These calculated values have been blurred a little, so none is exact

{"formula": "monoclinic HfO2", "sg": "P21/c", "case": "1NN complex of Zr at a site normally held by Hf with an interstitial O atom", "xc": "approximate HSE06", "complex binding energy, Zr_Hf(0) + O_i(+2) → Zr_Hf–O_i(+2) [eV]": 0.31}